# Properties predicted by machine learning for known or invented materials (not first-principles results)

ML-r2SCAN run on Sr3Ti2O7 (Fmm2), at 300 K finished: mode-heat-capacity-weighted average anharmonic linewidth as a percentage of frequency = 3.7
ML-r2SCAN run on trigonal CsSbO3 (P312), at 300 K finished: mode-heat-capacity-weighted average anharmonic linewidth as a percentage of frequency = 2.1
ML-r2SCAN+rVV10 run on tetragonal ZnSn2MgSe4 (I-4), at 300 K finished: mode-heat-capacity-weighted average anharmonic linewidth as a percentage of frequency = 3.9
ML-r2SCAN run on NaCa3F7 (C2/c), at 300 K finished: mode-heat-capacity-weighted average anharmonic linewidth as a percentage of frequency = 4.7
ML-r2SCAN+U run on tetragonal CrBaF4 (I4/mcm), at 300 K finished: mode-heat-capacity-weighted average anharmonic linewidth as a percentage of frequency = 5.8
ML-r2SCAN run on LiNbO3 (Pnma), at 300 K finished: mode-heat-capacity-weighted average anharmonic linewidth as a percentage of frequency = 4.9
ML-r2SCAN run on tetragonal MgBaSi2O6 (I41/acd), at 300 K finished: mode-heat-capacity-weighted average anharmonic linewidth as a percentage of frequency = 3.3
ML-r2SCAN run on monoclinic In2Li2SiS6 (Cc), at 300 K finished: mode-heat-capacity-weighted average anharmonic linewidth as a percentage of frequency = 2.7
ML-r2SCAN run on CaGa2GeO6 (C2/c), at 300 K finished: mode-heat-capacity-weighted average anharmonic linewidth as a percentage of frequency = 2.4
ML-r2SCAN+U run on NiCoAlSe4 (P4122), at 300 K finished: mode-heat-capacity-weighted average anharmonic linewidth as a percentage of frequency = 0.7
ML-r2SCAN run on triclinic La2Si2O7 (P-1), at 300 K finished: mode-heat-capacity-weighted average anharmonic linewidth as a percentage of frequency = 2.3
ML-r2SCAN+rVV10 run on trigonal ZrNF (P31), at 300 K finished: mode-heat-capacity-weighted average anharmonic linewidth as a percentage of frequency = 2.1
ML-r2SCAN run on orthorhombic Ca9Sr3Rb8I32 (Cmcm), at 300 K finished: mode-heat-capacity-weighted average anharmonic linewidth as a percentage of frequency = 6.0
ML-r2SCAN run on RbSbS2 (P21/c), at 300 K finished: mode-heat-capacity-weighted average anharmonic linewidth as a percentage of frequency = 5.4
ML-r2SCAN+U run on Fe4B6O13 (I-43m), at 300 K finished: mode-heat-capacity-weighted average anharmonic linewidth as a percentage of frequency = 0.8
ML-r2SCAN run on orthorhombic Y2CaSe4 (Pnma), at 300 K finished: mode-heat-capacity-weighted average anharmonic linewidth as a percentage of frequency = 1.6
ML-r2SCAN+U run on orthorhombic Pd3NiCr6Cs2F28 (Pmc21), at 300 K finished: mode-heat-capacity-weighted average anharmonic linewidth as a percentage of frequency = 3.8
ML-r2SCAN+U run on PdGeO3 (R-3), at 300 K finished: mode-heat-capacity-weighted average anharmonic linewidth as a percentage of frequency = 1.0
ML-r2SCAN run on tetragonal Ag2CrBa3F13 (I-4), at 300 K finished: mode-heat-capacity-weighted average anharmonic linewidth as a percentage of frequency = 7.9
ML-r2SCAN+rVV10 run on monoclinic SnCa4As4 (Cc), at 300 K finished: mode-heat-capacity-weighted average anharmonic linewidth as a percentage of frequency = 2.4
ML-r2SCAN run on monoclinic In2Bi2RaO7 (C2), at 300 K finished: mode-heat-capacity-weighted average anharmonic linewidth as a percentage of frequency = 3.9
ML-r2SCAN run on tetragonal Hf3GeO8 (P42/mnm), at 300 K finished: mode-heat-capacity-weighted average anharmonic linewidth as a percentage of frequency = 1.8
ML-r2SCAN+rVV10 run on orthorhombic Al2Te2S (Imm2), at 300 K finished: mode-heat-capacity-weighted average anharmonic linewidth as a percentage of frequency = 1.0
ML-r2SCAN+U run on Ni6WO8 (Fm-3m), at 300 K finished: mode-heat-capacity-weighted average anharmonic linewidth as a percentage of frequency = 2.4